Neural-network predictions for known or invented materials (not first-principles results):

bcc V, (110) facet by ML-RPBE -> H adsorption energy (RPBE) -0.85 eV
Sm5Ir2Tl (space group I4/mcm), (210) surface by ML-r2SCAN -> adsorption energy E_ads of F at the r2SCAN level -3.14 eV
tetragonal La3NiAl (space group P42/mnm, tetragonal), (101) facet by ML-RPBE -> DFT-RPBE OH adsorption energy -2.03 eV
tetragonal Mg4Al8Pd3Pt9 (space group P4122, tetragonal), (201) facet by an ML model of the study of adsorption in HSE06 (starting from r2SCAN's structures) -> HSE06 adsorption energy of CO -1.19 eV
rhombohedral Zn3Fe4SiNi4Ag6 (space group R-3m, rhombohedral), (01-12) facet by an ML model of the study of adsorption in HSE06+D4 (starting from r2SCAN's structures) -> HSE06-D4 E_ad of S -2.06 eV
tetragonal MnCe12 (space group I4/m, tetragonal), (321) facet by ML-RPBE -> N adsorption energy (RPBE) -2.44 eV
HfZrSc5Ti5Ir12 (space group Cmmm), (130) surface by an ML model of the study of adsorption in HSE06 (starting from r2SCAN's structures) -> S adsorption energy (HSE06) -2.90 eV
SrCaAu10 (space group Pmmm), (010) surface by an ML model of the study of adsorption in HSE06 (starting from r2SCAN's structures) -> HSE06 adsorption energy of OH -0.84 eV
MgAu2SnS4 (space group P2), (11-1) surface by an ML model of the study of adsorption in HSE06+D4 (starting from r2SCAN's structures) -> HSE06-D4 E_ad of H -0.07 eV
tetragonal Sc3Re2Cu (space group P4/mmm, tetragonal), (001) facet by ML-r2SCAN -> ΔE_ads(OH) at the r²SCAN level -2.16 eV
rhombohedral V6CrGa (space group R-3m, rhombohedral), (11-20) facet by an ML model of the study of adsorption in HSE06+D4 (starting from r2SCAN+rVV10's structures) -> HSE06-D4 E_ad of O -2.88 eV
F6Ni (space group P-62m), (30-32) surface by ML-r2SCAN -> adsorption energy E_ads of O at the r2SCAN level 3.06 eV